Calculated results with some random noise added

{"compound": "4H-SiC", "system": "Be_Si-Cl_C pair", "method": "approximate HSE06", "E_B (neutral) [eV]": 6.85}
{"compound": "monoclinic HfO2", "system": "Mg on Hf's site next to N on O's site", "method": "approximate HSE06", "remark": "the host may rearrange around Mg_Hf–N_O(+5); Mg_Hf–N_O(+5) may not be converged; the host may rearrange around Mg_Hf(+1)", "binding energy (positive if they attract) (Mg_Hf(+1) + N_O(+4) → Mg_Hf–N_O(+5)) [eV]": 1.85}